Machine-learning estimates, not calculations

estimated HSE predicts that the Li<sub>i</sub>-Re<sub>Hf</sub> complex in monoclinic HfO<sub>2</sub> [P2<sub>1</sub>/c] has an E<sub>bind</sub> (positive = bound) for (Re<sub>Hf</sub>-Li<sub>i</sub>)[0] formed from Re<sub>Hf</sub>[-1] + Li<sub>i</sub>[+1] of 0.6 eV.